Estimated by a model fitted to DFT

{"compound": "cubic LuMg(110) grown on tetragonal Zr5Te4(110)", "method": "surrogate r2SCAN+rVV10", "work of separation [J/m²]": 1.61}
{"compound": "δ-Ni2Si(001) grown on GaSe(0001) [P6_3/mmc]", "method": "surrogate r2SCAN+rVV10", "remark": "this method failed a lab check: work of separation", "work of separation [J/m²]": 0.69}